Predictions of a model fitted to DFT for known or invented materials:

PaIr3(110) on top of ZnSe(100), fit 2 was studied in ML-r2SCAN+rVV10 (remark: this method failed a lab check), where its work of separation equals 2.5 J/m².
Within ML-r²SCAN, the Te_Y–Y_Te double antisite in Y2Cu(SO4)2(TeO3)2 (P-1) (charge: 0) is found to have an energy to exchange two nearby atoms of 2.3 eV.
Within an ML model of a learned potential, amorphous Al-Sr-O-N (cation ratio Al:Sr = 87:13, N/(N+O) = 0.09) is found to have a density of 3.2 g/cm³.
A dilute Zn impurity in Ir (Fm-3m) was studied in ML-r²SCAN, where its heat of solution from its element equals -0.2 eV.